Machine-learning estimates, not calculations

Crystal  Symmetry  System  Theory  Result
ZrO2  P42/nmc  vacancy-mediated Sn diffusion, tetragonal, on Zr's site, paired with a vacancy of Zr, charge -4  ML-predicted r2SCAN  migration barrier 3.13 eV
Y2O3  Ia-3  Cd migration by the interstitial mechanism, bixbyite, charge +2  surrogate r2SCAN  migration barrier 0.98 eV
polar orthorhombic HfO2  -  Si atom at an interstitial site carrying total charge +2  surrogate HSE06  long-range migration barrier 1.88 eV
CdTe  F-43m  Mo interstitial in charge state 0, zinc-blende  ML-predicted r2SCAN  migration barrier 0.78 eV